# Surrogate-model predictions

GeSb2S4 (P31m), S migration by the vacancy mechanism, charge: -2, path: the easiest by ML-r2SCAN+rVV10 on a learned potential's paths -> migration energy 0.70 eV
MgMoO4 (I41/a), Mg migration by the vacancy mechanism, charge: 2, path: the easiest by ML-r2SCAN on a learned potential's paths -> migration energy 1.50 eV
Mg₂Sc₂Se₅ (P3̄m1), Mgᵢ migration, ion charge: 2, path: the easiest by ML-r2SCAN+rVV10 on a learned potential's paths -> migration energy 1.04 eV
GaP (F4̄3m), gallium diffusion via vacancies, ion charge: 3, path: the easiest by ML-r2SCAN on a learned potential's paths -> migration energy 2.02 eV
VPdP (C222), Pdᵢ migration, path: the easiest by ML-r2SCAN on a learned potential's paths -> migration energy 0.34 eV
MgV3O4 (Pm-3m), Mg migration by the interstitial mechanism, charge: 3, path: the easiest by ML-r2SCAN+U on a learned potential's paths -> migration energy 0.72 eV
Mg2Sn7O16 (P-4b2), Mg migration by the vacancy mechanism, charge: 2, path: the easiest by ML-HSE06 on a learned potential's paths -> migration energy 2.41 eV
PbNb₃Ga₄ (Pm3̄m), Gaᵢ migration, path: the easiest by ML-r2SCAN+rVV10 on a learned potential's paths -> migration energy 0.37 eV
KBi₂ (Fd3̄m), potassium diffusion via vacancies, path: the easiest by ML-r2SCAN+rVV10 on a learned potential's paths -> migration energy 0.50 eV
Lu₂OS₂ (P4/nmm), oxygen diffusion via vacancies, ion charge: -2, path: the easiest by ML-HSE06 on a learned potential's paths -> migration energy 1.35 eV
kiddcreekite Cu₆SnWS₈, Snᵢ migration, ion charge: 1, path: the easiest by ML-HSE06 on a learned potential's paths -> migration energy 0.61 eV
TiCoAl (Pnma), Alᵢ migration, path: the easiest by ML-r2SCAN on a learned potential's paths -> migration energy 0.60 eV
BaPtGa₃ (Cmcm), gallium diffusion via vacancies, path: the easiest by ML-r2SCAN on a learned potential's paths -> migration energy 0.92 eV
Ca5Nb4O15 (P-3c1), Ca migration by the vacancy mechanism, charge: 2, path: the easiest by ML-HSE06 on a learned potential's paths -> migration energy 0.76 eV
cubic Na₃PS₄, phosphorus diffusion via vacancies, ion charge: 1, path: the easiest by ML-r2SCAN on a learned potential's paths -> migration energy 0.90 eV
Rb₂PtCl₄ (P4/mmm), rubidium diffusion via vacancies, ion charge: 1, path: the easiest by ML-HSE06 on a learned potential's paths -> migration energy 0.52 eV
ZnGeO₃ (R3̄), Znᵢ migration, ion charge: 2, path: the easiest by ML-HSE06 on a learned potential's paths -> migration energy 1.25 eV
La2O3 (Ia-3), O migration by the vacancy mechanism, charge: -2, path: the easiest by ML-HSE06 on a learned potential's paths -> migration energy 0.73 eV
K₅NbO₅ (Pbcm), niobium diffusion via vacancies, ion charge: 2, path: the easiest by ML-HSE06 on a learned potential's paths -> migration energy 1.96 eV
Cr₂Y₃ (Pnma), Yᵢ migration, path: the easiest by ML-r2SCAN on a learned potential's paths -> migration energy 0.42 eV
SrC₁₈ (P6̄2m), Srᵢ migration, path: the easiest by ML-r2SCAN on a learned potential's paths -> migration energy 1.45 eV
Al₂Ge (Imma), aluminum diffusion via vacancies, path: the easiest by ML-r2SCAN on a learned potential's paths -> migration energy 0.43 eV
BNbO₄ (C2/m), oxygen diffusion via vacancies, ion charge: -2, path: the easiest by ML-HSE06 on a learned potential's paths -> migration energy 0.94 eV
CaMnTeO6 (P312), Ca migration by the vacancy mechanism, charge: 2, path: the easiest by ML-HSE06 on a learned potential's paths -> migration energy 2.49 eV
La₆SeO₁₂ (R3̄), lanthanum diffusion via vacancies, ion charge: 3, path: the easiest by ML-HSE06 on a learned potential's paths -> migration energy 2.08 eV
LaTiO3 (P21/c), O migration by the interstitial mechanism, charge: -2, path: the easiest by ML-r2SCAN+U on a learned potential's paths -> migration energy 0.40 eV
ordered CdS₀.₈₇₅Se₀.₁₂₅ (F4̄3m), Cdᵢ migration, ion charge: 2, path: the easiest by ML-HSE06 on a learned potential's paths -> migration energy 0.65 eV
CaZnGe (P6₃/mmc), Caᵢ migration, path: the easiest by ML-r2SCAN on a learned potential's paths -> migration energy 0.75 eV
Bi2Te2Se (C2), Bi migration by the interstitial mechanism, charge: 3, path: the easiest by ML-r2SCAN+rVV10 on a learned potential's paths -> migration energy 0.92 eV
NaAlP₂S₆ (P3̄1c), phosphorus diffusion via vacancies, ion charge: 1, path: the easiest by ML-r2SCAN on a learned potential's paths -> migration energy 1.29 eV
TiRuB3 (R-3m), Ti migration by the vacancy mechanism, path: the easiest by ML-r2SCAN on a learned potential's paths -> migration energy 3.69 eV
YPt2B (P6222), Pt migration by the vacancy mechanism, path: the easiest by ML-r2SCAN on a learned potential's paths -> migration energy 1.73 eV